N on O's site in KCa4(BO3)3 (Ama2) was studied in ML-DD-RSH-CAM (remark: further charges may be stable), where its transition level above valence band (+1/0) equals 1.86 eV.

A Sn-on-Bi substitution (Sn_Bi) in VBiCa2O6 (Cmc21) was studied in ML-DD-RSH-CAM (remark: further charges may be stable), where its transition level above valence band (+1/0) equals 2.83 eV.

Within ML-r²SCAN with HSE06 band edges, a F monovacancy (VF) in CuSrSF (P4/nmm) (remark: further charges may be stable) is found to have a transition level above valence band (+1/0) of 2.08 eV.

Within ML-r²SCAN+rVV10 with HSE06 band edges, a Cr-on-Mg substitution (CrMg) in InMg2AgS4 (I-42m) (remark: further charges may be stable) is found to have a transition level above valence band (+1/0) of 1.05 eV.

Within ML-HSE, a N antisite on the Ga site (NGa) in Ga11O15N (P1) (remark: further charges may be stable) is found to have a transition level above valence band (+1/0) of 1.27 eV.

Within ML-r²SCAN+rVV10 with HSE06 band edges, an Y antisite on the Sr site (YSr) in YSrAsSe (Fm-3m) (remark: further charges may be stable) is found to have a transition level above valence band (+1/0) of 0.98 eV.

Within ML-HSE, a H interstitial (H_i) in Mo4ThRb4O16 (C2/c) (remark: further charges may be stable) is found to have a transition level above valence band (+1/0) of 3.77 eV.

A Si-on-O substitution (SiO) in chromium(VI) oxide (CrO3) (Ama2) was studied in ML-r²SCAN+rVV10 with HSE06 band edges (remark: further charges may be stable), where its transition level above valence band (+1/0) equals 2.31 eV.